However they are worded, all statements below give machine-learned estimates of the named method's results, not calculations or measurements. Some random noise has been added.

The predicted interface segregation energy for one carbon atom in place of a host Ge atom at the Ge(001) face beneath a layer of alpha-FeSi2 (remark: an idealized interface), using estimated r²SCAN, is about -1.3 eV.
Entry for tellurium substituting for Si at the plane of contact between ScNi2Ga and Si(001) (remark: an idealized interface): estimated r²SCAN minimum segregation energy (interface minus semiconductor interior, at the most favourable site) = about -1.3 eV.
Turning to an extra nickel atom between lattice sites located at the Si(111)/NiGa boundary (remark: an idealized interface), the estimated r²SCAN interfacial dopant segregation energy amounts to about -1.38 eV.
Estimated r²SCAN | sulfur on the Si sublattice placed at the PtSn4 (relaxed from COD 1522862)-on-Si(110) interface (remark: an idealized interface) | segregation energy (energy change on moving the dopant from inside the semiconductor to its most stable interface site) | about -2.2 eV
In the estimated r²SCAN description of a substitutional indium atom sitting between the CuAl film and the Si(111) surface (remark: an idealized interface), the segregation energy (best interface site versus semiconductor bulk, negative values favour pile-up) is about -1.6 eV.
When one sodium atom in an interstitial position at the interface between TaMoN and Ge(001) (remark: an idealized interface) is treated with estimated r²SCAN, the interfacial dopant segregation energy is about -2.18 eV.
The estimated r²SCAN functional places the segregation energy (negative when the best interface site is more stable than a site inside the semiconductor) for interstitial tantalum at the interface between Sr and SiGe(001) (remark: an idealized interface) at -1.72 eV.
Based on estimated r²SCAN, the interfacial dopant segregation energy for the phosphorus-on-Si substitution placed at the a-Hf0.5Zr0.5O1.45N0.36-on-Si(001) interface (remark: an idealized interface; a learned potential made the glass) is estimated at -0.8 eV.
In estimated r²SCAN, the best-site segregation energy associated with one tungsten atom in an interstitial position at an interface site in the La5Si3 (relaxed from COD 1531377)/Si(001) stack (remark: an idealized interface) is -1.6 eV.
For the indium-on-Si substitution at an interface site in the TiAl/SiGe(110) stack (remark: an idealized interface), the interface segregation energy at the estimated r²SCAN level of theory is -0.82 eV.
